Q: What does ML-r2SCAN give for a neutral V$_{Co}$ center in rhombohedral CuPd$_{2}$Co (R-3m, rhombohedral) (in the cobalt-rich limit)?
A: The formation energy E$_{f}$ is 1.12 eV.

Task: estimate the ML-HSE06+SOC result for GaAs0.5Sb0.5/In0.1875Al0.8125As on GaSb(001) (remark: this method failed a lab check).
Answer: CBO (In$_{0.1875}$Al$_{0.8125}$As − GaAs$_{0.5}$Sb$_{0.5}$) 0.43 eV

Task: estimate the ML-r2SCAN result for orthorhombic Ba$_{2}$Y$_{6}$Si$_{11}$Pd$_{12}$ (Ima2, orthorhombic).
Answer: plasma frequency 2.68 eV

Task: estimate the ML-r²SCAN+rVV10 with HSE06 band edges result for the 1L GeS/PdTe$_{2}$ interface (remark: this method failed a lab check).
Answer: φ$_{Bn}$ 1.44 eV